Calculated results with some random noise added

Within approximate HSE06, a C atom occupying an O site next to a Hf_Si substitution in alpha-quartz SiO2 is found to have a defect-pair binding energy for C_O(0) + Hf_Si(0) → C_O–Hf_Si(0) of -0.26 eV.
Within approximate HSE06, Sb on Si's site next to Te on Si's site in silicon is found to have a binding energy (attraction positive) for Sb_Si(+1) + Te_Si(0) + e⁻ → Sb_Si–Te_Si(0) of 0.67 eV.